Surrogate-model predictions for known or invented materials.

[ML-DFT (r2SCAN)] Mg5Zn5In3Ag5Sn2 (F-43m): reflectance (550 nm) = 75.7 %
[ML-DFT (r2SCAN)] Ni2AgAl (Cmcm): reflectance (550 nm) = 56.6 %
[ML-DFT (r2SCAN)] Au9Cr9S16 (P-42m): reflectance (550 nm) = 34.2 %
[ML-DFT (r2SCAN)] LaMgIr2Al (I-4m2): reflectance (550 nm) = 55.6 %
[ML-DFT (r2SCAN)] CaNaZn4 (P6/mmm): reflectance (550 nm) = 74.9 %
[ML-DFT (r2SCAN)] TiTaCS2 (Pnma): reflectance (550 nm) = 37.3 %
[ML-DFT (r2SCAN)] HfTi3C2Te2 (P3m1): reflectance (550 nm) = 41.3 %
[ML-r²SCAN+rVV10] NiBi2S (C2/m): reflectance (550 nm) = 50.8 %
[ML-DFT (r2SCAN)] YZnIn2 (P4/mmm): reflectance (550 nm) = 70.7 %
[ML-DFT (r2SCAN)] La4ZrSb5 (P4/mmm): reflectance (550 nm) = 40.3 %
[ML-DFT (r2SCAN)] Sr3Ag3Al8 (Immm): reflectance (550 nm) = 59.0 %
[ML-DFT (r2SCAN)] TaMnB4 (P6/mmm): reflectance (550 nm) = 51.8 %
[ML-DFT (r2SCAN)] La4Ni2I5 (P2/m): reflectance (550 nm) = 27.2 %
[ML-DFT (r2SCAN)] YPd4Si2Al (R-3m): reflectance (550 nm) = 55.3 %
[ML-DFT (r2SCAN)] TaHf2 (Fmmm): reflectance (550 nm) = 48.7 %
[ML-DFT (r2SCAN)] Sr2Eu3Si7 (P-62m): reflectance (550 nm) = 40.6 %